Approximate values: calculated results with some random noise added.

The migration barrier for 3D percolation obtained with approximate r²SCAN for $\mathrm{P_{i}}$ diffusion in corundum Al$_{2}$O$_{3}$ (1- charge state) is 1.13 eV.
If you need the hole barrier height for the Mg(0001) [P6$_{3}$/mmc]/CaAl$_{4}$O$_{7}$(11-1) [C2/c] interface (remark: this method failed a lab check: a barrier's change between two metals on one substrate), approximate r²SCAN+rVV10 with HSE06 band edges gives about 5.0 eV.
Based on approximate r²SCAN, the migration barrier for 3D percolation for $\mathrm{Co_{i}}$ diffusion in 3C-SiC (neutral charge state, unpaired electrons: 1) is estimated at 2.53 eV.
For reference, the approximate HSE06 metastable (0/-) level's depth below the conduction band minimum for a hydrogen–phosphorus defect pair ($\mathrm{H_{i}}$–$\mathrm{P_{Si}}$) in sinoite (Si$_{2}$N$_{2}$O) is about 1.14 eV.
For the energy barrier for migration along [0 0 1] for $\mathrm{Sn_{i}}$ diffusion in β-Si$_{3}$N$_{4}$ (neutral charge state), the approximate HSE06 value is about 0.04 eV.
As for $\mathrm{Hf_{i}}$ diffusion in MgO (2+ charge state, unpaired electrons: 2) (remark: If the spin changes on the way, to 0 unpaired electrons, the barrier in r2SCAN could be as low as 0.82 eV; If the spin changes on the way, to 0 unpaired electrons, the barrier in HSE06 could be as low as 0.78 eV), the migration barrier for 3D percolation with approximate r²SCAN comes out at about 1.77 eV.
Checked the approximate r²SCAN unrelaxed W$_{sep}$ for crystalline HfTiN$_{2}$ in contact with HfSiO$_{4}$, interfacial oxygen 2 nm⁻² (remark: a learned potential made the glass) and got 2.6 J m-2.
With approximate r²SCAN, the interfacial segregation energy relative to bulk In$_{0.5}$Ga$_{0.5}$As for the In$_{0.5}$Al$_{0.5}$As/In$_{0.5}$Ga$_{0.5}$As(001) heterojunction with an interfacial Se_As defect (0.72 × 10¹⁴ atoms per square centimeter) is about 0.07 eV.
The approximate r²SCAN prediction for the upper bound on the 3D migration barrier of $\mathrm{Co_{i}}$ diffusion in monoclinic HfO$_{2}$ (2+ charge state, unpaired electrons: 1) (remark: If the spin changes on the way, to 3 unpaired electrons, the barrier in r2SCAN could be as low as 3.10 eV; If the spin changes on the way, to 3 unpaired electrons, the barrier in HSE06 could be as low as 2.89 eV) is about 2.81 eV.
With approximate r²SCAN, the transfer energy from bulk Si to bulk Si$_{0.5}$Ge$_{0.5}$ for an interstitial H atom at the Si$_{0.5}$Ge$_{0.5}$-on-Si(001) interface (1.69 × 10¹⁴ atoms per square centimeter) (remark: the alloy is an ordered stand-in) is about 0.09 eV.
Checked the approximate HSE06 association energy (positive means attraction) for $\mathrm{Zr_{Si}}^{0}$ + $\mathrm{Li_{i}}^{-}$ ⇌ ($\mathrm{Zr_{Si}}$-$\mathrm{Li_{i}}$)$^{-}$ for Zr on Si's site next to interstitial Li in alpha-quartz SiO2 (P3221) (remark: the host may rearrange around Zr_Si–Li_i(-1); the host may rearrange around Li_i(-1)) and got about 1.6 eV.
Question: For a zinc–carbon defect pair ($\mathrm{Zn_{Al}}$–$\mathrm{C_{Al}}$) in α-Al$_{2}$O$_{3}$ (R-3c), what is the association energy (positive means attraction) for $\mathrm{C_{Al}}^{2+}$ + $\mathrm{Zn_{Al}}^{0}$ ⇌ ($\mathrm{C_{Al}}$-$\mathrm{Zn_{Al}}$)$^{2+}$ in approximate PBE0? Answer: 1.12 eV.
If you need the association energy (positive means attraction) for neutral defects for a nitrogen–gallium defect pair ($\mathrm{N_{C}}$–$\mathrm{Ga_{Si}}$) in 4H-SiC, approximate HSE06 gives 4.20 eV.
